{"formula": "Cu2Zr3Hf6S", "sg": "No. 2", "case": "neutral zirconium vacancy, Zr-rich limit", "xc": "ML-r2SCAN", "formation energy E_f [eV]": 2.81}
{"formula": "HfN/InAlP2 (110) interface", "xc": "ML-r2SCAN", "interfacial energy per unit area (γ_int) [J m-2]": 1.26}
{"formula": "a-SiO2/a-HfO2 interface with Ga–Li oxide interlayer (cation ratio 75:25)", "xc": "ML-r2SCAN", "remark": "a learned potential made the glass; this method failed a lab check; the HfO2 is largely crystalline", "threshold-voltage change (ΔVTH) [V]": -0.296}
{"formula": "amorphous Si53B43K4 oxide", "xc": "ML-r²SCAN+rVV10", "remark": "a learned potential made the glass", "formation energy [eV atom⁻¹]": -2.79}
{"formula": "Ta14Zn3Se24", "sg": "No. 1", "xc": "ML-HSE06", "predicted Eg [eV]": 0.27}
{"formula": "Ce4Mn4O11", "sg": "Pm", "xc": "ML-r²SCAN+U", "predicted Eg [eV]": 0.32}
{"formula": "Y6Si2Ge4Se7S14", "sg": "No. 227", "case": "sulfur vacancy", "xc": "ML-r²SCAN with HSE06 band edges", "remark": "further charges may be stable", "(0/-) charge transition level above the VBM [eV]": 1.75}
{"formula": "La3BiS6", "sg": "Cmc21", "case": "Bi on La's site", "xc": "ML-HSE06", "remark": "further charges may be stable", "(+/0) charge transition level above the VBM [eV]": 0.40}
{"formula": "GaAs–GaSb heterointerface on a (001) GaSb substrate", "xc": "ML-HSE06 + SOC", "remark": "this method failed a lab check", "valence band offset ΔEv (positive if lower in GaSb) [eV]": -0.23}
{"formula": "Pt3Zr2YSb3Te", "sg": "No. 9", "case": "tungsten incorporated on the antimony sublattice", "xc": "ML-r²SCAN with HSE06 band edges", "remark": "further charges may be stable", "(+/0) charge transition level above the VBM [eV]": 0.46}
{"formula": "La4GeBi", "sg": "No. 11", "case": "single Bi ↔ Ge site swap, charge: 0", "xc": "ML-r2SCAN", "total energy change on exchanging the positions of two nearby atoms [eV]": 0.21}
{"formula": "Ti3S3N2", "sg": "Cmcm", "case": "(100) surface, from the bulk band edges", "xc": "ML-HSE06", "ionization energy [eV]": 6.01}
{"formula": "NbLi4KO5", "sg": "No. 139", "xc": "ML-r2SCAN", "high-frequency dielectric constant ε∞": 3.23}
{"formula": "CsBa2UO5", "sg": "Immm", "xc": "ML-HSE06", "predicted Eg [eV]": 3.47}
{"formula": "Al2O3–crystalline WZrC2 interface", "xc": "ML-r2SCAN", "remark": "a learned potential made the glass", "rigid work of separation [J m-2]": 1.44}
{"formula": "Zr", "sg": "P63/mmc", "case": "dilute Os solute", "xc": "ML-r2SCAN", "heat of solution with respect to the pure elemental solute [eV]": 0.48}